Within ML-r2SCAN+rVV10, S-Se-As glass (26 at.% Se and 7 at.% As, balance S) (remark: a learned potential made the glass) is found to have a material density of 2.75 g/cc.
Within ML-r2SCAN+rVV10 with HSE06 band edges, 1L h-BN supported on NiSi₂(110) (remark: this method failed a lab check) is found to have a φBn of 3.38 eV.
C₆H₄Cu₂N₂Pt₂ [Ama2, #40] was studied in ML-r2SCAN+rVV10 (remark: without LO-TO splitting), where its highest-frequency Γ mode without LO–TO splitting equals 3324 cm-1.
Within ML-r2SCAN meta-GGA, Li₃Sc₃TiSe₈ [R-3m, #166] is found to have a compression modulus of 43.2 GPa.
Within ML-RPBE, the (110) surface of Cu2GaAlSeS3 [P1] is found to have a DFT (RPBE) adsorption energy for H* of 0.49 eV.
Within ML-r2SCAN+rVV10 with HSE06 band edges, Pt(111)/Bi₂O₃(−101) is found to have a φBn of 2.04 eV.
Rb₂Zn₂O₃ [P2₁/c, #14] was studied in ML-r2SCAN meta-GGA, where its lattice contribution to the thermal conductivity at room temperature (directional average, single isotope per element, r2SCAN + BTE) equals 1.58 W/mK.
Within ML-HSE06 hybrid DFT, scandium silicon strontium oxide glass (Sc₀.₄₃Si₀.₃Sr₀.₂₇O₁.₅₁₅) (remark: a learned potential made the glass) is found to have an estimated band gap including tail states of 5.35 eV.
the PdGa₃ (111) surface [Pm-3m, #221] was studied in ML-RPBE, where its DFT (RPBE) adsorption energy for Cl* equals -0.55 eV.
Within ML-r2SCAN meta-GGA, VO₂F [P3₁, #144] is found to have an electron effective mass m* of 3.1 m0.
Within ML-r2SCAN meta-GGA, silicon tantalum magnesium oxide glass (Si₀.₄₈Ta₀.₂₇Mg₀.₂₅O₁.₈₈₅) (remark: a learned potential made the glass) is found to have an energy of formation of -2.93 eV/atom.
LiIn2PoBrO5 [Cm] was studied in ML-r2SCAN meta-GGA, where its modulus of rigidity equals 29.2 GPa.
Within ML-r2SCAN meta-GGA, MnPt₂Ga₂ [Pmmn, #59] is found to have a bare plasma frequency ωpl of 4.99 eV.
Within ML-r2SCAN meta-GGA, a crystalline AuPt/amorphous ZrO₂ stack (remark: a learned potential made the glass) is found to have an unrelaxed work of separation of 0.96 J/m2.
the MgZnSi (151) surface [Cmmm, #65] was studied in ML-GGA-PBEsol, where its work function φ equals 4.04 eV.
the GaHg₂As₂Au₃ (1-10) surface [P1, #1] was studied in ML-BEEF-vdW, on RPBE's structures, where its BEEF-vdW adsorption energy of COOH equals -0.25 eV.
non-crystalline Fe-B-P (21 at.% B and 14 at.% P, balance Fe) was studied in ML-r2SCAN meta-GGA (remark: a learned potential made the glass; the modulus is about 15% above a fully relaxed glass's), where its Young's modulus equals 177 GPa.
K₂HgGeSe₄ [I-42m, #121] was studied in ML-HSEsol, where its static k value equals 10.0.
A Ni substitutional on Al (Ni(Al)) in Ag₂Al₂Se₃S [C2, #5] was studied in an ML model of the study of a defect (r2SCAN, against HSE06's band edges) (remark: further charges may be stable), where its ΔHf of the defect at EF = E_VBM + Eg/2 in its most favorable growth limit equals 0.68 eV.
Within ML-HSE06 hybrid DFT, the (001) surface of Cs4Au2BiSb [Amm2] (from the bulk band edges) is found to have an ionization energy of 2.16 eV.
Pr3SbO3 [C2/m] was studied in ML-r2SCAN meta-GGA, where its high-frequency dielectric constant equals 8.4.
Within ML-r2SCAN+rVV10, C22H28Br2N4O2PtS2 [P-1] is found to have an electron effective mass m* of 6.8 m0.
Ge-S-Ga-Se glass (23 at.% S, 19 at.% Ga and 19 at.% Se, balance Ge) was studied in ML-r2SCAN+rVV10 (remark: a learned potential made the glass), where its formation energy E_f equals -0.25 eV/atom.
Within ML-r2SCAN+rVV10, the (0001) surface of Sc2Rh4O9 [P-3c1] is found to have an ionization energy of 4.66 eV.
Y₂₄Sc₇CuS₂₆ [P-3m1, #164] was studied in ML-r2SCAN meta-GGA, where its modulus of rigidity equals 54 GPa.
Within ML-r2SCAN+U, Li8CrFeO8 [P-62m] is found to have an E_form of -2.04 eV/atom.
bilayer CdGeTe3 was studied in ML-r2SCAN+rVV10 (remark: this method failed a lab check), where its interfacial work of separation equals 0.288 J/m2.
Se-C-As-Te glass (21 at.% C, 18 at.% As and 4 at.% Te, balance Se) was studied in ML-r2SCAN meta-GGA (remark: a learned potential made the glass), where its zero-frequency dielectric constant equals 9.1.
TlGe₆V₂₄Te₂₄ [Imma, #74] was studied in ML-r2SCAN+rVV10, where its modulus of rigidity equals 19.2 GPa.
Within ML-r2SCAN+rVV10, Ag(001) on ZnWO4(010) (wolframite structure) (remark: this method failed a lab check) is found to have an ideal work of separation (W_sep) of 0.68 J/m2.
Er₅Si₃ deposited on SiGe(100) was studied in ML-r2SCAN meta-GGA, where its interface energy equals 0.31 J/m2.
Within ML-r2SCAN meta-GGA, Ca₂Ir₃ZnAs₄ [P-4m2, #115] is found to have a bare plasma frequency ωpl of 4.02 eV.